| Compound | Space group | Theory | Widest phononic band gap [1/cm] |
|---|---|---|---|
| Co2MgSb | Fm-3m, No. 225 | ML-r2SCAN | 15 |
| Ge(SO4)2 | C2/m | ML-r²SCAN+rVV10 | 189 |
| scandium oxyorthosilicate | C2/c, No. 15 | ML-r2SCAN | 173 |
| Ba6TeOs2Br2O13 | P2_1/m, No. 11 | ML-r2SCAN | 89 |
| Sr6(AlP4O16)(PO4) | I-4c2 | ML-r2SCAN | 252 |
| In2GaClO3F2 | P-42m, No. 111 | ML-r2SCAN | 27 |
| Sr2MgZrSe5 | Cmc2_1, No. 36 | ML-r²SCAN+rVV10 | 28 |
| Lu6WO12 | R-3, No. 148 | ML-r2SCAN | 65 |
| NaLiScF5 | C2/c, No. 15 | ML-r2SCAN | 6 |
| Sr3Al4Ge3B2O18 | R-3, No. 148 | ML-r2SCAN | 121 |
| MgSbO2N | Pmc21 | ML-r2SCAN | 12 |
| InWN3 | C2/c, No. 15 | ML-r2SCAN | 153 |
| Ba3Mg2CdTe6 | Pmm2, No. 25 | ML-r²SCAN+rVV10 | 41 |
| CaNi2Ga(PO4)3 | Imma, No. 74 | ML-r²SCAN+U | 199 |
| lanthanum scandate | Pnma, No. 62 | ML-r2SCAN | 58 |
| InGa2Fe6Te6Ir3 | P4/mmm, No. 123 | ML-r2SCAN | 6 |
| FeTa2F12 | P-1 | ML-r²SCAN+U+rVV10 | 87 |
| CoSi64 | P-43m | ML-r2SCAN | 0 |
| InCrO3 | P-1 | ML-r²SCAN+U | 3 |
| MgMn3F8 | C222, No. 21 | ML-r²SCAN+U | 5 |
| VSi2O2N3 | Cmcm | ML-r2SCAN | 47 |
| MgPb2(CO3)2F2 | R-3m, No. 166 | ML-r²SCAN+rVV10 | 338 |
| K2MgBr4 | I4/mmm, No. 139 | ML-r²SCAN+rVV10 | 29 |
| Hf2CIr | R-3m, No. 166 | ML-r2SCAN | 241 |
| ZrRhIn | P-62c, No. 190 | ML-r2SCAN | 0 |
| CoCu3RuPt3 | P6_3/mmc, No. 194 | ML-r2SCAN | 4 |
| ScRhTe | F-43m | ML-r2SCAN | 20 |
| Ba9AlGe2Sb7 | I-42d, No. 122 | ML-r²SCAN+rVV10 | 89 |
| Ca24PaP3O32 | C2, No. 5 | ML-r²SCAN+U | 106 |
| Cs4Cd2PbSn | Amm2, No. 38 | ML-r2SCAN | 26 |
| ordered Ba1.5Sr1.5TiSe5 | P4/nnc, No. 126 | ML-r²SCAN+rVV10 | 96 |
| manganese fluorosilicate | R-3, No. 148 | ML-r²SCAN+U | 121 |